formula & symmetry & theory & threshold energy for direct absorption of 1 per micrometer [eV] \\
\hline
Te12Pt2Pb15S7 & P1 & ML-r²SCAN+rVV10 shifted to the HSE06 gap & 1.0 \\
barium aluminum tantalate & Fm-3m & ML-r²SCAN shifted to the HSE06 gap & 5.3 \\
CaAg3F9 & P21/m & ML-r²SCAN+U shifted to the HSE06 gap & 1.6 \\
CsLaSe2 & R-3m & ML-r²SCAN+rVV10 shifted to the HSE06 gap & 3.3 \\
magnesium molybdate & Pbcn & ML-r²SCAN shifted to the HSE06 gap & 4.3 \\
Rb2LiGaBi2 & Ibam & ML-r²SCAN shifted to the HSE06 gap + spin-orbit coupling & 0.6 \\
Sr2ZnNiFe2F14 & C2/c & ML-r²SCAN+U shifted to the HSE06 gap & 4.9 \\
SrPbF5 & P21/c & ML-r²SCAN+U shifted to the HSE06 gap & 3.4 \\
DyCu3Fe4F12 & Im-3 & ML-r²SCAN+U shifted to the HSE06 gap & 2.6 \\
Ra4SrO5 & P4/mnc & ML-r²SCAN shifted to the HSE06 gap & 3.5 \\
PbAl2O4 & Pna21 & ML-r²SCAN shifted to the HSE06 gap & 5.1 \\
C14H18Cl2P2Pt & P21/c & ML-r²SCAN+rVV10 shifted to the HSE06 gap & 4.1 \\